Surrogate-model predictions

HfZrO4 (space group Pc), Na on Hf's site next to interstitial Mn, an ordered alloy / surrogate HSE06 / pairing energy ((Na_Hf-Mnᵢ)⁺ formed from Na_Hf³⁻ + Mnᵢ⁴⁺, energy cost of separating the pair) 3.39 eV
4H-carborundum, complex formed by a vanadium dopant on a silicon site and the chromium interstitial / surrogate HSE06 (remark: shallow levels aren't counted) / (3+/2+) thermodynamic transition level above the valence band edge 0.05 eV